As discussed, the ML-estimated second-order elastic constant C44 of Sr0.94Mn1.42Te0.58O6 is 40.4 GPa.
Short answer: ML-estimated C_44 of Pt0.96Ir0.04 (Fm-3m) is 62 gigapascals.
Students should remember that MgCl0.1I1.9 has an ML-estimated elastic constant C44 of 18 GPa.
Regarding Al7InC3N4, its ML-estimated elastic constant C44 is 82 GPa.